ML-r²SCAN+rVV10 predicts that the (110) surface of MoHf₃N₄ (molybdenum hafnium nitride) (Pm3̄m) has a WF of 2.93 eV.